Estimates, from a fitted model

Sample: Br10O7Si6. Known ML-estimated bulk modulus: 11.3 GPa.

Sample: CoH2SeO5. Known ML-estimated bulk modulus: 46.8 GPa.